Within ML-r2SCAN, Ta4Ru5Al (space group P4/mmm) is found to have a ΘD of 336 K.
ZnNi2La2 (space group Cmmm, #65) was studied in ML-r2SCAN, where its imaginary dielectric function ε2 (interband only) at 1 eV equals 37.2.
GaSm3S6 (space group Cmc2_1, #36) was studied in ML-r2SCAN+rVV10, where its highest lattice vibrational frequency equals 383 cm-1.
Within ML-r2SCAN+U, Ce4V5O10 (space group P1) is found to have an energy change from FM to the most stable non-FM ordering of -101 meV per magnetic atom.
GdNaSi2N4 (space group I-4, #82) was studied in ML-r2SCAN shifted to the HSE06 gap, where its photovoltaic efficiency limit of a 0.5 μm film from direct optical transitions equals 0.0 %.
Within ML-r2SCAN, In2ZnRh (space group P6_3/mmc, #194) is found to have a crystal binding energy relative to isolated atoms of 3.26 eV atom⁻¹.
MnTl2Br3F (space group Immm, #71) was studied in ML-r2SCAN+U+rVV10 shifted to the HSE06 gap, where its direct optical absorption onset E_onset at 1 μm⁻¹ equals 3.69 eV.
Fe5Cd3 (space group P63/mcm) was studied in ML-r2SCAN, where its imaginary dielectric function ε2 (interband only) at 1.25 eV equals 26.3.
Within ML-r2SCAN, Al22Ca3N24 (space group P-3m1, #164) (300 K) is found to have a heat-capacity-weighted anharmonic linewidth (% of frequency) of 0.51.
CaNaSe3 (space group P-1, #2) was studied in ML-r2SCAN + SOC, where its r2SCAN gap with SOC equals 0.98 eV.
Within ML-r2SCAN+rVV10, C12H14F2NiO4 (space group C2/c, #15) is found to have a κ_min of 0.98 W/(m K).
Within ML-r2SCAN, Mg2Al5Au4 (space group P2/m) is found to have an imaginary dielectric function ε2 (interband only) at 1 eV of 48.7.